Hg2RbBr5 (P2_1/m, #11) by ML-r²SCAN with spin–orbit coupling -> linear-in-k valence-band spin-splitting parameter 0.0000 eV Å
Ba2BiScO5 (Cmc21) by ML-r²SCAN with spin–orbit coupling -> linear-in-k valence-band spin-splitting parameter 0.1203 eV Å
Tl2SnSe2O6 (R-3m, #166) by ML-r²SCAN with spin–orbit coupling -> linear-in-k valence-band spin-splitting parameter 0.0000 eV Å
SnCa2Se4 (Pnma, #62) by ML-r²SCAN with spin–orbit coupling -> linear-in-k valence-band spin-splitting parameter 0.0000 eV Å
NaRbCsBr3 (Pm, #6) by ML-r²SCAN with spin–orbit coupling -> linear-in-k valence-band spin-splitting parameter 0.0828 eV Å
Ga2CaSiO6 (R-3, #148) by ML-r²SCAN with spin–orbit coupling -> linear-in-k valence-band spin-splitting parameter 0.0000 eV Å
CaNaAs2 (C2/c, #15) by ML-r²SCAN with spin–orbit coupling -> linear-in-k valence-band spin-splitting parameter 0.0000 eV Å
RbH3 (C2/m, #12) by ML-r²SCAN with spin–orbit coupling -> linear-in-k valence-band spin-splitting parameter 0.0000 eV Å
V4Pa2NaKO16 (C2/c, #15) by ML-r²SCAN with spin–orbit coupling -> linear-in-k valence-band spin-splitting parameter 0.0000 eV Å
BeAgFrF4 (P2_1/m, #11) by ML-r²SCAN with spin–orbit coupling -> linear-in-k valence-band spin-splitting parameter 0.0000 eV Å
SnAgCsS2 (C2/m, #12) by ML-r²SCAN with spin–orbit coupling -> linear-in-k valence-band spin-splitting parameter 0.0000 eV Å
Ta2Pa3La5Ba5O25 (R3c, #161) by ML-r²SCAN with spin–orbit coupling -> linear-in-k valence-band spin-splitting parameter 0.1097 eV Å